Estimates from a network trained on simulations for possibly hypothetical materials (not first-principles results).

Cs3KZn2Cl8 (No. 164)
functional: ML-GW (G0W0@HSE06)
predicted band gap: 8.26 eV

ZnxCd1−xSe (x = 0.1875)–In0.125Al0.125Ga0.75As0.5Sb0.5 heterointerface on a (001) GaAs0.1875Sb0.8125 substrate
functional: ML-HSE06 + SOC
remark: this method failed a lab check
valence band lineup (first layer measured from the second layer): -1.19 eV

amorphous In49Pb51
functional: ML-r2SCAN+rVV10
remark: a learned potential made the glass
ρ: 7.03 g/cm^3

a-Ga₂₀.₅Ta₈.₂Zn₅.₆Si₃O₆₂.₈
functional: ML-DFT (r2SCAN)
remark: a learned potential made the glass
static relative permittivity εr: 12.1

LaAs3O9 (No. 11), (001) surface, from the bulk band edges
functional: ML-DFT (r2SCAN)
ionization potential (IP): 7.47 eV

Y8SnSb3S4 (No. 166)
functional: ML-r2SCAN+rVV10
predicted band gap: 0.00 eV

Mo3WO12 (No. 156)
functional: ML-DFT (r2SCAN)
static dielectric constant κ: 24.6

Cs2BO2(OH) (No. 62), (101) surface
functional: ML-DFT (r2SCAN)
surface energy: 0.23 J m-2

monolayer Bi2Se3 on Sn(100)
functional: ML-r2SCAN+rVV10
ideal work of separation (unrelaxed): 0.40 J m-2

Sr2CuO2Br (R-3m), Ni on Sr's site
functional: ML-r2SCAN with HSE06 band edges
remark: further charges may be stable
trap level Et − Ev (0/-): 2.90 eV

amorphous Al63Nb37 oxide
functional: ML-DFT (r2SCAN)
remark: a learned potential made the glass
static relative permittivity εr: 13.4

Ca6SiO4 (No. 63)
functional: ML-hybrid DFT (HSE06)
predicted band gap: 0.23 eV

Ga4Si2Ge2Te5 (I-42d), (001) surface, from the bulk band edges
functional: ML-hybrid DFT (HSE06)
ionization potential (IP): 4.83 eV

Yb2NdHf3B4O8F17 (No. 1), (100) surface
functional: ML-DFT (r2SCAN)
surface energy: 0.53 J m-2

Sr3Sc9Al12Ga3Cu2 (R3)
functional: ML-DFT (r2SCAN)
bulk modulus K: 71 GPa

CdSn2PbP4 (P-1)
functional: ML-r2SCAN+rVV10
shear modulus μ: 26.9 GPa

VCoSi (Pnma), (012) surface
functional: ML-DFT (r2SCAN)
surface energy: 2.76 J m-2

glassy Ge19Te25S56
functional: ML-r2SCAN+D3
remark: a learned potential made the glass
E_form: -0.11 eV atom⁻¹

Pt7Cu/AlGaN2(0001) contact
functional: ML-DFT (r2SCAN)
specific interfacial energy: 0.39 J m-2

HfZrO4 (P21), N on O's site, in the growth that favours it most
functional: ML-r2SCAN with HSE06 band edges
remark: further charges may be stable
formation energy (EF = Eg/2): 1.38 eV

orthorhombic SrHfO3(101) on a tetragonal PrOCl(001) substrate, fit 2
functional: ML-r2SCAN+rVV10 with HSE06 band edges
remark: 4f levels left out
valence band lineup (film measured from the substrate): 1.61 eV

NaMn2Te2PO10 (P1), at 300 K
functional: ML-r2SCAN+U
lattice thermal conductivity without isotope scattering: 2.13 W m-1 K-1

germanium dichloride (No. 164), (0001) surface
functional: ML-r2SCAN+rVV10
ionization potential (IP): 6.75 eV

Mg4Zr2SnSb2O15 (No. 2)
functional: ML-DFT (r2SCAN)
static dielectric constant κ: 17.6